Estimated by a model fitted to DFT

With ML-r2SCAN+rVV10, we obtain for tetragonal W2B (001) on cubic Laves phase NdPt2 (110) a work of interfacial separation of 4.34 J/m2. Calculations on NiAl (110) deposited on cuprite-type Cu2O (111) with ML-r2SCAN+rVV10 (remark: this method failed a lab check: a work of adhesion's change between two substrates) yield a work of separation (WoS) of 2.19 J/m2. With ML-r2SCAN+rVV10, we obtain for orthorhombic BaPd (111) on cubic CoSi2 (111) a work of interfacial separation of 1.92 J/m2. With ML-r2SCAN+rVV10, we obtain for P63/mmc Be(10-10) on P-4m2 AlGaAs2(100) [zincblende (110)] (remark: this method failed a lab check: work of separation) a work of interfacial separation of 1.49 J/m2.